Estimates for ideal, clean interfaces

[ML-estimated r2SCAN+rVV10] cubic BP(100)/rhombohedral Ga3PO7(11-20) interface: work per unit area to separate the interface into two free surfaces = 2.95 J/m²
[ML-estimated r2SCAN+rVV10] bcc Cr(110)/cubic YZn(110) interface: work per unit area to separate the interface into two free surfaces = 2.9 J/m²
[ML-estimated r2SCAN+rVV10] I-42d ZnSnSb2(110) on F-43m ZrCoBi(110): work per unit area to separate the interface into two free surfaces = 2.08 J/m²
[ML-estimated r2SCAN+rVV10] bct In(110)/tetragonal MgF2(101) interface (remark: this method failed a lab check: work of separation): work per unit area to separate the interface into two free surfaces = 0.26 J/m²